Calculated results with some random noise added

[approximate HSE06] m-HfO2, nearest-neighbor pair of an yttrium atom occupying a hafnium site and calcium at a hafnium site (remark: the host may rearrange around Ca_Hf–Y_Hf(-1)): -1/-3 level relative to the VBM = 2.16 eV
[approximate HSE06] Al2O3, Fe_Al + V_Al complex carrying total charge -3, θ-phase, unpaired electrons: 5: long-range migration barrier (along [0 1 0]) = 3.12 eV